NiAl–Ga2AsSb(001) interface by ML-r²SCAN → interfacial energy 1.24 J m-2
La9Gd3Re4S32 (Imm2) by ML-r²SCAN → electron effective mass 6.1 m₀
NdAlO3(0001) on top of LuPO4(100) by ML-r2SCAN+rVV10 with HSE06 band edges (remark: 4f levels left out) → ΔEv (NdAlO3 relative to LuPO4) 0.39 eV
Cs2KIn3Sb9 (P1) by ML-r2SCAN+rVV10 → predicted electronic band gap 0.47 eV
AcSO4 (Cmcm) by ML-r²SCAN → rigidity modulus 24.3 GPa
(110) antifluorite beryllium carbide surface, from the bulk band edges by ML-HSE06 → E_vac − E_VBM 4.81 eV
YCu2Ga3 (P6/mmm) by ML-r²SCAN → intrinsic resistivity at 300 K 16.4 μΩ-cm
Zr2PtCu (P4/mmm), (103) surface by ML-r²SCAN → work function Φ 3.78 eV
Fe–W–B glass (67 at.% Fe, 8 at.% W and 25 at.% B) by ML-r²SCAN (remark: a learned potential made the glass; the modulus is about 15% above a fully relaxed glass's) → Young's modulus of elasticity 194 GPa
Sb2Hf2O7 (P-1) by ML-HSE06 → high-frequency dielectric constant ε∞ 4.48
Mg2Rh7 (R-3m), one magnesium and one rhodium atom with their lattice sites swapped, charge: 0 by ML-r²SCAN → energy cost of swapping two nearby atoms 0.55 eV
Dy4RhPt3 (Pca21) by ML-r²SCAN → bare plasma frequency ωpl 3.67 eV
Sr2CeTiO6 (P21/c) by ML-HSE06 → high-frequency dielectric constant ε∞ 4.55
CdGaSi (C2/m) by ML-r²SCAN → bare plasma frequency ωpl 5.82 eV
(100) ZnGaON surface (Pca21), from the bulk band edges by ML-r²SCAN → E_vac − E_VBM 6.05 eV
Hf8Sc7TiZn8Ir8 (F-43m) by ML-r²SCAN → rigidity modulus 50 GPa